Surrogate-model predictions for real and hypothetical materials (not calculations):

When the a-Be0.6Ti0.4O1.4/GaN insulator-semiconductor interface is calculated with ML-r2SCAN with hybrid band edges (remark: a learned potential made the glass; this method failed a lab check), the conduction band offset ΔEc (positive if lower in GaN) is 1.05 eV.
When monoclinic La2SiO5 (100) on cubic Dy2O3 (110) is calculated with ML-r2SCAN+rVV10 with HSE06 band edges (remark: 4f levels left out), the valence band offset ΔEv (positive if lower in Dy2O3) is -0.25 eV.
We ran ML-r2SCAN meta-GGA on orthorhombic Cd2O4Zr (Pnma, No. 62) and found that its isotope-pure κph at T = 300 K, averaged over directions (BTE, r2SCAN) is 2.95 W/(m K).
We ran ML-HSE06 hybrid DFT on non-crystalline (SiO2)0.768(Ta2O5)0.079(TiO2)0.102(La2O3)0.051 (remark: a learned potential made the glass) and found that its estimated bandgap with tail states is 4.95 eV.